ML estimates (not calculations):

Crystal & Space group & Theory & Reflectance at a wavelength of 633 nm [%] \\
\hline
Pt-Nb compound PtNb$_2$ & Cmce, no. 64 & ML-r2SCAN meta-GGA & 64.0 \\
Pd-Ag-Zn-Al compound Pd$_2$AgZn$_3$Al$_4$ & P-31m, no. 162 & ML-r2SCAN meta-GGA & 65.9 \\
Sc-Pd-Cu compound Sc$_2$PdCu$_6$ & P-3m1, no. 164 & ML-r2SCAN meta-GGA & 60.6 \\
Ca-Pt-Ga-Zn compound Ca$_2$Pt$_4$Ga$_3$Zn & P-4m2, no. 115 & ML-r2SCAN meta-GGA & 66.6 \\
calcium strontium indium oxide Ca$_2$SrInO & P4/mmm, no. 123 & ML-r2SCAN meta-GGA & 30.0 \\
Ba-Zn-In compound Ba$_2$ZnIn & P4/mmm, no. 123 & ML-r2SCAN meta-GGA & 59.8 \\
Nd-Zr-Ir compound Nd$_4$ZrIr & F-43m, no. 216 & ML-r2SCAN meta-GGA & 59.0 \\
Ta$_3$SbTe$_2$Pd$_{15}$ & Fm-3m, no. 225 & ML-r2SCAN meta-GGA & 54.9 \\